Estimated by a model fitted to DFT

Re on the Al site paired with a Al vacancy in the +1 charge state in AlAs (zinc-blende) was studied in ML-predicted HSE06, where its rate-limiting migration barrier equals 2.4 eV.
The +1 state of interstitial Au in wurtzite BeO was studied in estimated r2SCAN, where its migration barrier equals 0.65 eV.
Sb_int in the -1 charge state in anatase TiO2 was studied in ML-r2SCAN, where its diffusion barrier equals 1.03 eV.
Within estimated r2SCAN, mobile interstitial Mo with charge +2 in SiC (4H) is found to have a diffusion barrier of 2.98 eV.
Pt on interstitial sites [+1] in ZnTe (zinc-blende) was studied in estimated HSE06, where its diffusion barrier equals 0.46 eV.
Cr substituting C and migrating via a C vacancy with charge -1 in C (space group Fd-3m) (diamond-cubic) was studied in ML-predicted r2SCAN, where its long-range migration barrier equals 7.74 eV.
Within ML-predicted r2SCAN, interstitial hydrogen diffusion in BAs (space group F-43m) (zinc-blende, charge +1) is found to have a long-range migration barrier of 0.74 eV.
The +3 state of the interstitial N atom in Al2O3 (θ-phase) was studied in ML-r2SCAN, where its migration barrier equals 1.18 eV.
Vacancy-mediated Nb diffusion in CoSi2 (space group Fm-3m) (fluorite-type, on Si's site, paired with a vacancy of Si) was studied in estimated r2SCAN, where its migration energy equals 2.05 eV.
Co migration by the interstitial mechanism in Sc2O3 (space group Ia-3) (bixbyite, charge +1) was studied in estimated HSE06, where its activation energy for migration equals 1.36 eV.
The +3 state of Cl(O) diffusing via V(O) in rock-salt MgO was studied in ML-r2SCAN, where its migration barrier equals 2.23 eV.
Within ML-estimated HSE06, migration of interstitial Pd in BN (space group F-43m) (zinc-blende, charge +1) is found to have an energy barrier for diffusion (excluding formation) of 1.17 eV.
As migration by the interstitial mechanism in CaF2 (space group Fm-3m) (fluorite-type, charge +3) was studied in ML-predicted r2SCAN, where its migration barrier equals 2.05 eV.
Within ML-estimated HSE06, the 0 state of Pd atom at an interstitial site in SnO (tetragonal) is found to have a migration barrier of 0.7 eV.
Within ML-estimated HSE06, the +1 state of Pd interstitial in bixbyite In2O3 is found to have a diffusion barrier of 0.77 eV.
Within ML-predicted r2SCAN, the Sn_N-V_N pair in WC-type TaN is found to have a kinetic barrier to long-range diffusion of 5.33 eV.
Mobile interstitial Y carrying total charge +1 in zinc-blende ZnS was studied in surrogate r2SCAN, where its energy barrier for diffusion (excluding formation) equals 1.21 eV.
Pt(C) diffusing via V(C) in TaC (rock-salt) was studied in ML-r2SCAN, where its kinetic barrier to long-range diffusion equals 4.18 eV.
Interstitial C atoms, q = +2 in GaAs (space group F-43m) (zinc-blende) was studied in estimated r2SCAN, where its migration barrier equals 1 eV.
Within surrogate r2SCAN, C(P) diffusing via V(P) in the 0 charge state in zinc-blende InP is found to have a migration enthalpy of 2.21 eV.
Within ML-predicted r2SCAN, Ag interstitial in the +2 charge state in ZrO2 (space group P42/nmc) (tetragonal) is found to have an energy barrier for diffusion (excluding formation) of 1.82 eV.
Hf_Zn with a neighbouring V_Zn in charge state -2 in zinc-blende ZnSe was studied in ML-estimated HSE06, where its activation energy for migration equals 1.73 eV.
Within ML-predicted HSE06, interstitial H diffusion in GaN (space group P63mc) (wurtzite, charge -1) is found to have a migration energy of 1.7 eV.
Migration of interstitial chromium in GeO2 (space group P42/mnm) (rutile, charge +3) was studied in surrogate r2SCAN, where its migration energy equals 1.78 eV.